Machine-learning estimates, not calculations

Crystal & Functional & Remark & Interfacial work of separation [J/m^2] \\
\hline
Pnma Cr3C(001) on Pnma ZrPtGe(001) & ML-r2SCAN+rVV10 & - & 4.56 \\
I4/m Nb5Te4(110) on Fm-3m TaC(100) & ML-r2SCAN+rVV10 & - & 0.95 \\
Fm-3m HgF2(110) on Pnma LaGaO3(100) & ML-r2SCAN+rVV10 & - & 1.97 \\
orthorhombic SrRuO₃(010) grown on tetragonal AlInP₂(001) [zincblende (100)] & ML-r2SCAN+rVV10 & this method failed a lab check: work of separation & 1.96 \\
Ccce AuSn4(010) on Fm-3m PrH2(111) & ML-r2SCAN+rVV10 & - & 1.31 \\
MAX-phase Ti₂AlN(101̄0) grown on tetragonal TiSb₂(110) & ML-r2SCAN+rVV10 & - & 1.41 \\
cubic TaC(100) grown on orthorhombic GaO₂H(100) & ML-r2SCAN+rVV10 & this method failed a lab check: work of separation & 0.6 \\
hcp Lu(101̄0) grown on fcc Cu(100) & ML-r2SCAN+rVV10 & - & 3.28 \\
hexagonal Ru(101̄1) grown on hexagonal NbAu₂(101̄1) & ML-r2SCAN+rVV10 & - & 4.58 \\
tetragonal Ta₂B(001) grown on cubic CrN(100) & ML-r2SCAN+rVV10 & this method failed a lab check: work of separation & 3.22 \\
orthorhombic Sr₂SnS₄(010) grown on rhombohedral ScBO₃(101̄4) & ML-r2SCAN+rVV10 & - & 0.54 \\
tetragonal BaHI(001) grown on rhombohedral LaAlO₃(011̄2) & ML-r2SCAN+rVV10 & - & 0.26 \\
Sr(001)/CaTiO₃(100) (orthorhombic perovskite type) & ML-r2SCAN+rVV10 & this method failed a lab check: a work of adhesion's change between two substrates & 0.97 \\
cubic LuPd(100) grown on cubic ZrRh₃(110) & ML-r2SCAN+rVV10 & - & 4.72 \\
Zr(0001)/BaWO₄(101) (scheelite type) & ML-r2SCAN+rVV10 & this method failed a lab check: a work of adhesion's change between two substrates & 1.01 \\
tetragonal Ti₄O₅(101) grown on bcc Ta(100) & ML-r2SCAN+rVV10 & - & 3.65 \\
bcc W(110) grown on C-type Pr₂O₃(110) & ML-r2SCAN+rVV10 & this method failed a lab check: work of separation & 1.89 \\
tetragonal Nb₃B₂(111) grown on fcc Au(110) & ML-r2SCAN+rVV10 & - & 3.57 \\
Pd(001) on ScB2(10−11) (aluminium diboride structure) & ML-r2SCAN+rVV10 & this method has passed no lab check, and failed one on pairs that react & 3.93 \\
hexagonal AlB₂(0001) grown on cubic ZnS(111)A & ML-r2SCAN+rVV10 & this method failed a lab check: work of separation & 0.97 \\
P3121 IrGe4(10-11) on I41/amd LuPO4(110) & ML-r2SCAN+rVV10 & this method failed a lab check: work of separation & 0.45 \\
delafossite PtCoO₂(011̄2) grown on fcc Al(110) & ML-r2SCAN+rVV10 & - & 2.79 \\
Pm-3m TmMg(110) on Im-3m K(110) & ML-r2SCAN+rVV10 & - & 0.7 \\
F-43m BN(110) on Fm-3m NaI(100) & ML-r2SCAN+rVV10 & - & 0.27 \\